Estimated by a model fitted to DFT

ML-estimated HSE06 predicts that the La-on-Ca substitution and interstitial Ni on neighbouring sites in fluorite CaF2 (remark: shallow levels aren't counted) has a transition level above valence band (0/-1) of 9.16 eV.
ML-HSE06 predicts that the Na-on-Al substitution in the first coordination shell of substitutional Re on the Al site in θ-Al2O3 (remark: shallow levels aren't counted) has a -1/-2 level, VBM-referenced of 5.04 eV.
surrogate HSE06 predicts that a Ti_Zr substitution paired with interstitial Mn in monoclinic ZrO2 (space group P21/c) has an energy released by the reaction Ti_Zr(0) + Mn_i(+4) → Ti_Zr–Mn_i(+4) of 0.52 eV.
estimated HSE06 gives a complex of a K_Si substitution and the Si vacancy in α-quartz SiO2 (remark: shallow levels aren't counted) a (-2/-3) level measured from the valence band maximum of 4.06 eV.
ML-HSE06 gives Ag on Hf's site next to Br on O's site in monoclinic HfO2 a fixed-charge binding energy (q = -2) of 1.92 eV.
ML-predicted HSE06 gives the Si_As substitutional defect in the first coordination shell of substitutional Ti on the Ga site in zinc-blende GaAs (space group F-43m) a E_B (neutral) of 1.18 eV.
ML-estimated HSE06 predicts that P on the Ga sublattice next to a single Ga interstitial in wurtzite GaN has a binding energy of the complex formed via P_Ga(0) + Ga_i(+1) + 2 e⁻ → P_Ga–Ga_i(-1) of 2.42 eV.
ML-estimated r2SCAN gives Cr_i, q = 0 in zinc-blende ZnTe a hopping barrier for long-range diffusion of 0.59 eV.
surrogate HSE06 gives Ru(i) carrying total charge +2 in diamond a migration enthalpy of 2.9 eV.
ML-HSE06 gives the nearest-neighbour pair of a single As atom replacing S and the In-on-W substitution in tungstenite (WS2) (space group P63/mmc) (remark: shallow levels aren't counted) a transition level above valence band (0/-1) of 0.26 eV.
ML-estimated HSE06 gives the Na interstitial and Zn occupying one Si site on neighbouring sites in beta-Si3N4 (space group P63/m) a binding energy associated with Zn_Si(-2) + Na_i(+1) → Zn_Si–Na_i(-1) of 1.66 eV.
surrogate r2SCAN predicts that interstitial S atoms in the +2 charge state in bixbyite Sc2O3 has a diffusion barrier of 1.58 eV.